Estimates, from a fitted model

For each compound: ML-estimated band gap [eV]; ML-estimated bulk modulus [GPa]
SrCu2GeS3.2O0.8 | 2.51 68
KCl0.96F0.04 | 8.37 18.5
CaMn3Cd2WO12 | 1.91 168
TeSiO | 2.92 17.5
Na4Zn5SnS9 | 2.87 39.7
Rb4CuPb3I12 | 1.87 12.8
K2.97Na0.03P | 1.12 16.2
InAs0.75Sb0.25 | 0.20 56
WS1.4O0.6 [P63/mmc] | 1.95 72
Cs0.9Rb2.1NdSe3O12 | 4.74 30.6
K3N0.9Br0.1O3 | 1.68 22.7
Mg0.1Ar0.9 [Fm-3m] | 10.36 4.88
K0.3Tl0.7Cl | 3.80 18.9
Cs4Fe2N3O9F7 | 2.75 25.5
In0.2Ga0.8NO0.052 | 2.62 177
CuBr0.9I0.1 | 2.91 37.5